Estimated by a model fitted to DFT

A pair made of an Al substitutional on Si and a Li substitutional on C in 4H-silicon carbide was studied in surrogate DFT-HSE06 (remark: shallow levels aren't counted), where its (2−/3−) triple acceptor level above the valence band equals 2.65 eV.

Within ML-predicted DFT-HSE06, a pair made of an In substitutional on Hf and a Ni substitutional on Hf in monoclinic hafnia in No. 14 (remark: shallow levels aren't counted) is found to have a (3−/4−) transition level above the valence band of 5.36 eV.